amorphous SiO2/HfO2 stack with an oxide layer whose cations are 50% lanthanum and 50% uranium | ML-DFT-r2SCAN (remark: a learned potential made the glass; this method failed a lab check; the HfO2 is largely crystalline) | threshold voltage shift: -0.327 V
Ta2CAs2(0001) surface (space group #164) | ML-DFT-r2SCAN | vacuum work function: 5.36 eV
Fr2Sc2Fe2O7(0001) surface (space group #156) | ML-DFT-r2SCAN | E_vac − E_VBM: 2.54 eV
URuIr2 (space group P4/mmm), (100) surface | ML-DFT-r2SCAN | surface energy per unit area: 2.59 J/m^2